At the ML-r2SCAN level, InScY2Se6 in R3 shows a bulk modulus (K) of 65 GPa. At the ML-r2SCAN level, Sb2NbFe in P6_3/m shows a magnitude of the spin polarization at the Fermi level of 0 %. According to ML-r2SCAN+rVV10, K4Cs4Cl2O3 in P2_1/c has an estimated minimum vertical gap between the valence and conduction bands of 1.8 eV. According to ML-r2SCAN, La2Zn5Ge3 in Ibam has a smallest eigenvalue of the unscreened plasma frequency tensor of 2.5 eV. At the ML-r2SCAN level, Zn5Y2Si in Cmcm shows an average volume per atom of 18 Å^3/atom. According to ML-r2SCAN, Ti4Sr3RaO12 in Pm has a widest gap in the phonon density of states of 91 cm^-1. At the ML-r2SCAN level, GaAgSeS in R3m shows a fraction of daylight transmitted by a 10-nm-thick film of 73 %. According to ML-HSE06, MgAc4O9 in P2/c has a refraction index of 1.9. According to ML-r2SCAN+rVV10 shifted to the HSE06 gap, NbKOBr4 in C2 has an estimated onset energy in excess of the band gap E_g of 0.14 eV. At the ML-r2SCAN level, YGe2Ru4Rh in P-62m shows a v_F,rms of 2.8 ×10⁵ m/s. At the ML-r2SCAN+rVV10 level, AuBaSe2 in P4/nmm shows an imaginary part of the interband dielectric function at 5 eV of 7.1. According to ML-r2SCAN shifted to the HSE06 gap+SOC, Bi6TlRb4Cl25 in Pbcm has an absorption coefficient at 589 nm from direct transitions of 0 per μm.